<!-- MnMgF4 ML-estimated volume per atom: 12.4 Å³ -->

<!-- Hg₃BiPd₃F₂₁ ML-estimated volume per atom: 13.0 Å³ -->

<!-- NiH₄PSN ML-estimated volume per atom: 11.3 Å³ -->

<!-- MnYb₂Se₄ ML-estimated volume per atom: 27 Å³ -->

<!-- Fe₂SnO₄F₂ ML-estimated volume per atom: 11.6 Å³ -->

<!-- SrLiInN₂ ML-estimated volume per atom: 13.9 Å³ -->

<!-- Ba2In3Si4 ML-estimated volume per atom: 26 Å³ -->

<!-- As₄PbC₂Br₃O₂ ML-estimated volume per atom: 26 Å³ -->